Estimates for ideal, clean interfaces

According to ML-predicted r²SCAN+rVV10, a TmAu(110)/FePt(001) junction has a work per unit area to separate the interface into two free surfaces of 3.56 J/m2.